Estimates, from a fitted model

For each compound: ML-estimated thermal expansion coefficient [10⁻⁶/K]; ML-estimated θ_D [K]
AgAl<sub>5</sub>Se<sub>8</sub> is 8.7 249
AlTc is 8.6 524
HfSe<sub>2</sub>O<sub>8</sub> is 9.6 343
V<sub>2</sub>WO<sub>7</sub> is 6.9 397
Hf<sub>2</sub>Si<sub>3</sub> is 9.6 437
CBr is 37.3 168
Ba<sub>2</sub>Nd<sub>0.74</sub>Mn<sub>0.26</sub>MoO<sub>6</sub> is 9.4 376
Pd<sub>2</sub>Ir is 9.7 338
Pd<sub>2</sub>Lu<sub>2</sub>O<sub>7</sub> is 7.9 420
Sn<sub>3</sub>Sc<sub>4</sub>O<sub>12</sub> is 8.2 576
Hf<sub>3</sub>Ho<sub>2</sub>S<sub>9</sub> is 9.6 266
Mg<sub>3</sub>SiC<sub>3</sub>O<sub>11</sub> is 12.4 653
Y<sub>2.8</sub>Ca<sub>0.2</sub>GaO<sub>6</sub> is 9.8 491
trigonal Fe<sub>5</sub>P (P-3m1, No. 164) is 10.5 361
Mo0.87Fe0.13 is 7.1 437
BaAs<sub>0.05</sub>P<sub>0.95</sub>Se<sub>3</sub>F is 18.7 181
Ga<sub>2</sub>Ti is 14.3 434
hexagonal MoC (P-6m2, No. 187) is 4.7 784
Sn<sub>2</sub>V<sub>2</sub>O is 13.9 292
monoclinic Ru<sub>4</sub>Pr<sub>2</sub>O<sub>11</sub> (C2/c, No. 15) is 8.7 415
RhN is 6.3 457
Br<sub>0.92</sub>Cl<sub>0.08</sub> is 48.7 118
cubic Co<sub>13</sub>Y (Fm-3c, No. 226) is 10.4 412
Ca0.001CPb1.52O2.479 is 22.3 206
Au<sub>3</sub>InAlCa<sub>9</sub> is 21.6 210
ErSO<sub>3</sub>F is 14.3 293
Ni<sub>3</sub>Ti<sub>2</sub>O<sub>8</sub> is 9.9 552
Ga0.8B0.2H3 is 27.8 250
tetragonal CeGeO<sub>4</sub> (I4<sub>1</sub>/amd, No. 141) is 5.2 427
GaSO4F (C2/c) is 10.9 499
Hg<sub>2</sub>Nd<sub>5</sub> is 15.1 155
WPbF<sub>6</sub> is 18.5 205